Machine-learning estimates, not calculations

Calculations on Im-3m K(110) on Fm-3m Be2C(111) with ML-estimated r²SCAN+rVV10 (remark: this method failed a lab check: work of separation) yield a work of separation of 0.3 J/m².
Calculations on the HoTe(100) (Fm-3m)/MgB2(10-11) (P6/mmm) interface with ML-estimated r²SCAN+rVV10 yield a work of separation of 1.3 J/m².
Calculations on I41/a BaWO4(112) on Cmce KO(111) with ML-estimated r²SCAN+rVV10 yield a work of separation of 0.3 J/m².
With ML-estimated r²SCAN+rVV10, we obtain for the Cu(111) (Fm-3m)/Bi4Te3(10-14) (R-3m) interface (remark: this method failed a lab check: work of separation) a work of separation of 1.5 J/m².
Calculations on the TiN(100) (Fm-3m)/LuN(100) (Fm-3m) interface with ML-estimated r²SCAN+rVV10 (remark: this method failed a lab check: work of separation) yield a work of separation of 1.1 J/m².
Calculations on Cmcm VB(010) on Pmc21 AlGaN2(010) [wurtzite (10-10)] with ML-estimated r²SCAN+rVV10 (remark: this method failed a lab check: work of separation) yield a work of separation of 2.9 J/m².
Calculations on the NbC(100) (Fm-3m)/CeO2(110) (Fm-3m) interface with ML-estimated r²SCAN+rVV10 (remark: this method failed a lab check: work of separation) yield a work of separation of 1.6 J/m².
With ML-estimated r²SCAN+rVV10, we obtain for the BP(111)B (F-43m)/Hf2N2S(0001) (P-3m1) interface a work of separation of 1.2 J/m².
Calculations on CoAl(110) deposited on W-terminated tungsten carbide-structured WC(0001) with ML-estimated r²SCAN+rVV10 (remark: this method has passed no lab check, and failed one on pairs that react) yield a work of separation of 4.9 J/m².
With ML-estimated r²SCAN+rVV10, we obtain for the ErMg(111) (Pm-3m)/Li(110) (Im-3m) interface a work of separation of 1.5 J/m².
With ML-estimated r²SCAN+rVV10, we obtain for the KLaTe2(11-20) (R-3m)/LiBr(100) (Fm-3m) interface a work of separation of 0.3 J/m².
With ML-estimated r²SCAN+rVV10, we obtain for TiAl(101) deposited on X1 oxyorthosilicate-structured La2SiO5(100) (remark: this method failed a lab check: a work of adhesion's change between two substrates) a work of separation of 1.4 J/m².
Calculations on the LaOS(110) (Cmce)/YN(100) (Fm-3m) interface with ML-estimated r²SCAN+rVV10 yield a work of separation of 0.9 J/m².
With ML-estimated r²SCAN+rVV10, we obtain for Ba(110) deposited on YB-terminated aluminium diboride-structured YB2(11−21) (remark: this method has passed no lab check, and failed one on pairs that react) a work of separation of 1.7 J/m².
With ML-estimated r²SCAN+rVV10, we obtain for Fm-3m Ca(100) on Fm-3m LaSe(100) a work of separation of 0.7 J/m².
With ML-estimated r²SCAN+rVV10, we obtain for the ZrRh3(100) (Pm-3m)/Ca2Sn(001) (Pnma) interface (remark: this method failed a lab check: work of separation) a work of separation of 2.7 J/m².